ML-DFT-HSE06 predicts that Vac_{K} in triclinic K2Li2Mo5S13Se3 [P-1, #2] (remark: further charges may be stable) has a transition level below conduction band (0/-1) of 1.79 eV.
ML-r2SCAN with HSE06 band edges gives K_{Ba} in monoclinic BaO10Sc2Si3 [P2_1/m, #11] (remark: further charges may be stable) a transition level below conduction band (0/-1) of 5.77 eV.
ML-r2SCAN+rVV10 with HSE06 band edges predicts that Zn vacancy in MnZnP7 [P1] (remark: further charges may be stable) has a transition level below conduction band (0/-1) of 1.08 eV.
ML-DFT-HSE06 predicts that Cr_{Ti} in monoclinic O8Sr2Ti3 [C2/m, #12] (remark: further charges may be stable) has a transition level below conduction band (0/-1) of 2.43 eV.
ML-r2SCAN with HSE06 band edges gives Vac_{Al} in rhombohedral Al2MgO6Sn [R-3, #148] (remark: further charges may be stable) a transition level below conduction band (0/-1) of 3.58 eV.
ML-r2SCAN+rVV10 with HSE06 band edges gives Mn on In's site in Bi3InSn2Se8 [C2/m] (remark: further charges may be stable) a transition level below conduction band (0/-1) of 0.55 eV.
ML-r2SCAN with HSE06 band edges predicts that W_{Nb} in orthorhombic aluminum niobate (AlNbO4) [Pbcn, #60] (remark: further charges may be stable) has a transition level below conduction band (0/-1) of 0.49 eV.
ML-DFT-HSE06 gives O_{N} in orthorhombic CN4Si2 [Aea2, #41] (remark: further charges may be stable) a transition level below conduction band (0/-1) of 2.01 eV.